{"compound": "Zr₃Al₆Bi₄O₂₁", "space_group": "No. 9", "method": "ML-r2SCAN+U", "electron effective mass [m_e]": 1.04}
{"compound": "TmAgSe2", "space_group": "P212121", "system": "Mg on Tm's site, in the growth that favours it most", "method": "ML-r2SCAN with HSE06 band edges", "remark": "further charges may be stable", "formation energy with Fermi level in mid gap [eV]": -0.24}
{"compound": "crystalline V₃HfC₄ gate electrode on a-HfSiO₄, with 4.5 O/nm² at the interface", "method": "ML-DFT-r2SCAN", "remark": "a learned potential made the glass; this method failed a lab check", "effective work function [eV]": 4.22}
{"compound": "KRuSO6", "space_group": "P-31c", "system": "at 300 K", "method": "ML-DFT-r2SCAN", "isotopically pure lattice thermal conductivity [W/(m K)]": 4.7}
{"compound": "Te₀.₉₅Sc₀.₀₅O₁.₁₅₈N₀.₅₄₅ glass", "method": "ML-DFT-HSE06", "remark": "a learned potential made the glass", "predicted gap with tail states [eV]": 2.61}
{"compound": "Sr₃RuO₅", "space_group": "No. 15", "method": "ML-DFT-r2SCAN", "electronic permittivity by r2SCAN": 5.27}
{"compound": "In₀.₆₂₅Al₀.₀₆₂₅Ga₀.₃₁₂₅As/GaAs heterojunction, pseudomorphic on GaAs(001)", "method": "ML-HSE06 with spin–orbit coupling", "remark": "this method failed a lab check", "hole barrier from the first layer into the second [eV]": 0.20}
{"compound": "Bi3AsSe2", "space_group": "C2/c", "method": "ML-DFT-r2SCAN", "bulk modulus [GPa]": 54}
{"compound": "TaZn gate electrode on a-HfO₂", "method": "ML-DFT-r2SCAN", "remark": "a learned potential made the glass; this method failed a lab check", "effective work function [eV]": 3.80}
{"compound": "Cu₇Al", "space_group": "No. 225", "method": "ML-DFT-r2SCAN", "resistivity at 300 K [μΩ cm]": 3.68}
{"compound": "Be₂FeTa₂O₈", "space_group": "No. 15", "method": "ML-DFT-HSE06", "electronic permittivity": 4.20}
{"compound": "Y₄HfZrGe₂Se₁₂", "space_group": "No. 2", "method": "ML-r2SCAN+rVV10", "remark": "without LO-TO splitting", "highest zone-center phonon [cm-1]": 235}
{"compound": "TlScCl6", "space_group": "R-3", "method": "ML-r2SCAN+rVV10", "formation energy [eV/atom]": -1.68}
{"compound": "Co4SbAs3", "space_group": "Pm", "method": "ML-DFT-r2SCAN", "formation energy [eV/atom]": -0.11}
{"compound": "Ti(0001)/GaPO₄(011̄2) interface", "method": "ML-r2SCAN+rVV10 with HSE06 band edges", "electron barrier [eV]": 2.13}
{"compound": "Sb₈H₁₈Cl₂Cu₂S₂", "space_group": "No. 143", "method": "ML-r2SCAN+rVV10", "shear modulus [GPa]": 5.3}
{"compound": "GdCu₃O₃", "space_group": "No. 17", "system": "(101) surface", "method": "ML-DFT-r2SCAN", "surface energy [J/m2]": 0.81}
{"compound": "Zr₂N₂S(0001) [P6₃/mmc]/TiIr₃(111) [Pm3̄m] stack, lattice match 2", "method": "ML-r2SCAN+rVV10", "remark": "this method failed a lab check", "work of separation [J/m²]": 2.81}
{"compound": "LiBi₂VO₆", "space_group": "No. 9", "method": "ML-r2SCAN+rVV10", "predicted band gap [eV]": 3.00}
{"compound": "Si₀.₇₈Ca₀.₂₂O₀.₆₉₅N₀.₇₂₃ glass", "method": "ML-r2SCAN+rVV10", "remark": "a learned potential made the glass", "formation energy [eV/atom]": -2.06}
{"compound": "Sc2PdN2", "space_group": "I4/mmm", "method": "ML-DFT-HSE06", "predicted band gap [eV]": 0.00}
{"compound": "YScMg6", "space_group": "P-43m", "system": "(100) surface", "method": "ML-DFT-PBEsol", "work function [eV]": 3.47}
{"compound": "YPaSe₄", "space_group": "No. 166", "method": "ML-r2SCANh", "electronic permittivity": 8.5}
{"compound": "TlTi₃N₂", "space_group": "No. 194", "system": "(101̄1) surface", "method": "ML-DFT-r2SCAN", "surface energy [J/m2]": 1.53}
{"compound": "Ge₁₁Si₃S₈₆ glass", "method": "ML-r2SCAN+D3", "remark": "a learned potential made the glass", "formation energy [eV/atom]": -0.11}
{"compound": "Ti₂FeAsO₇", "space_group": "No. 186", "method": "ML-r2SCAN+U", "formation energy [eV/atom]": -2.41}
{"compound": "silver(I) disulfate", "space_group": "No. 1", "method": "ML-r2SCAN+rVV10", "hole mass [m_e]": 4.5}
{"compound": "Au(001)/Sn-terminated Zr₂SnC(0001) interface", "method": "ML-r2SCAN+rVV10", "remark": "this method failed a lab check", "work of separation [J/m²]": 2.51}
{"compound": "BaCa₂I₆", "space_group": "No. 162", "system": "(0001) surface, from the bulk band edges", "method": "ML-DFT-HSE06", "ionization potential [eV]": 7.41}
{"compound": "Hf9Co3Ru3S23", "space_group": "P4/mmm", "method": "ML-DFT-HSE06", "predicted band gap [eV]": 0.03}
{"compound": "InTa₃N₆", "space_group": "No. 162", "method": "ML-evGW0", "predicted band gap [eV]": 1.75}
{"compound": "TiGeGa", "space_group": "No. 62", "system": "(210) surface", "method": "an ML model of the study of adsorption in HSE06+D4 (starting from r2SCAN's structures)", "adsorption energy of O by HSE06+D4 [eV]": -1.13}